Machine-learning estimates, not calculations

## ZnAl₂Se₄ (001) on a SrWO₄ (001) substrate
surrogate r2SCAN+rVV10 results
work of separation W_sep: 1 J/m2

## KMgH₃ (100) on a NiO (100) substrate
surrogate r2SCAN+rVV10 results
work of separation W_sep: 0.5 J/m2